## InNiTiZr (space group P4mm)
ML-DFT (r2SCAN) results
plasma frequency: 3.30 eV

## MgNi2Zr2 (space group Immm)
ML-DFT (r2SCAN) results
plasma frequency: 3.81 eV

## Ba3Ge10K2Pt25 (space group Pnma)
ML-DFT (r2SCAN) results
plasma frequency: 2.16 eV

## Ag6Fe2Ir (space group P-62m)
ML-DFT (r2SCAN) results
plasma frequency: 4.36 eV

## KO6PtTe (space group P312)
ML-DFT (r2SCAN) results
plasma frequency: 0.57 eV

## YCu3Ni4O12 (space group Im-3)
ML-r2SCAN+U results
plasma frequency: 2.51 eV

## TiPd4Zn2 (space group C2/m)
ML-DFT (r2SCAN) results
plasma frequency: 3.71 eV

## In7Ni4Y3 (space group C2/m)
ML-DFT (r2SCAN) results
plasma frequency: 3.44 eV

## Cu2PtO4 (space group Imma)
ML-DFT (r2SCAN) results
plasma frequency: 1.06 eV

## BiCZn2 (space group P63/mmc)
ML-DFT (r2SCAN) results
plasma frequency: 6.37 eV

## CrFeRu2 (space group P-1)
ML-DFT (r2SCAN) results
plasma frequency: 3.21 eV

## Al4Mg5Zn4 (space group P4/m)
ML-DFT (r2SCAN) results
plasma frequency: 6.68 eV

## FeN2Ti2 (space group P63/mmc)
ML-DFT (r2SCAN) results
plasma frequency: 2.73 eV

## HfInMn4 (space group F-43m)
ML-DFT (r2SCAN) results
plasma frequency: 1.97 eV

## Ba3Cu (space group Cmcm)
ML-DFT (r2SCAN) results
plasma frequency: 1.87 eV

## C3Ge3Mo4Ti2 (space group C2/c)
ML-DFT (r2SCAN) results
plasma frequency: 3.62 eV

## Ca4PdRh (space group C2/c)
ML-DFT (r2SCAN) results
plasma frequency: 2.80 eV

## Cu3GaSr2 (space group Pmm2)
ML-DFT (r2SCAN) results
plasma frequency: 4.63 eV

## Mn5P3 (space group Cmmm)
ML-DFT (r2SCAN) results
plasma frequency: 2.27 eV

## CoCuSe4 (space group P21/c)
ML-DFT (r2SCAN) results
plasma frequency: 2.53 eV

## Na12SnSb3Pd16 (space group Pnnm)
ML-DFT (r2SCAN) results
plasma frequency: 2.76 eV

## Au3Ni4Sr (space group R-3m)
ML-DFT (r2SCAN) results
plasma frequency: 3.63 eV

## AmCeCu6O14V4 (space group Cm)
ML-r2SCAN+U results
plasma frequency: 0.50 eV

## VFe3PdRu (space group P4/mmm)
ML-DFT (r2SCAN) results
plasma frequency: 3.91 eV